Estimates, from a fitted model

Columns: ML-estimated highest phonon frequency [meV]; ML-estimated enthalpy of formation from the elements [eV/atom]
F17 Si14, 88.1 -2.05
Br3 Cs6 Nd1, 15.5 -1.17
Ba2MgSeO6, 90.5 -2.45
Na2BeAl2Mo4O17, 130 -2.37
Cu3 Er2 O21 Se6, 118 -1.37
Cl8 K6 Mn1 (Fm-3m), 25.7 -2.13
In0.48Ga1.52O3 (C2/m), 94.6 -2.17
Cu1 F4 H2, 267 -1.82
AlP0.3Sb0.7, 50.2 -0.39
KNNa (P6mm), 86.4 -0.12
Ga1 O6 Pb1 Sb1 Ti1, 100 -2.12
Co2 O7, 131 -0.55
Cl1 O1 Se2, 90.0 -0.35
H6 La2 Mg1 O7, 432 -2.18
Cl3 Co1 O9, 154 -0.27
Cs2NaSb0.99Cr0.01Cl6, 34.4 -1.75
Nb1 Pt1 Te4, 28.9 -0.40
Cu1 Ga4 Mg1 S8, 51.8 -0.98
Cu3 I1 S3 Zr1 (R3m), 46.0 -0.85
Cd1 S7 Zr3, 48.4 -1.60
Br1 Tb1 Te1, 22.8 -1.82
Sc0.8Sb0.2H1.92 (Fm-3m), 187 -0.60
O6 Pb1 Ru1 Sr2, 87.0 -2.02
Ag1 Cr1 O6 Si2, 132 -2.49